# Estimates from a network trained on simulations (not calculations)

| formula | theory | hole barrier from the film into the substrate [eV] |
|---|---|---|
| BaSnO₃(110) (Pm3̄m) grown on TiO₂(110) (P4₂/mnm) | ML-r2SCAN+rVV10 with HSE06 band edges | -0.56 |
| PbF₂(111) (Fm3̄m) grown on Ba₂TiSi₂O₈(100) (P4bm) | ML-r2SCAN+rVV10 with HSE06 band edges | 0.53 |